Estimated by a model fitted to DFT

Formula & Space group & Case & Theory & Result \\
\hline
anatase TiO2 & - & N_O-Sn_Ti complex & estimated HSE06 & stabilization energy of the pair in N_O(-1) + Sn_Ti(0) → N_O–Sn_Ti(-1) 0.07 eV \\
diamond & - & N on C's site next to O on C's site & ML-estimated HSE06 & binding energy (positive if they attract) (N_C(0) + O_C(-1) → N_C–O_C(-1)) 4.43 eV \\
wurtzite ZnO & - & extra K atom between lattice sites immediately neighbouring Sn substituting for Zn & estimated HSE06 & Fermi-level-dependent binding energy at the valence band's top -0.93 eV \\
monoclinic HfO2 & P21/c & La on Hf's site next to Re on Hf's site & estimated HSE06 & energy gain upon La_Hf(-1) + Re_Hf(+2) → La_Hf–Re_Hf(+1) 0.67 eV \\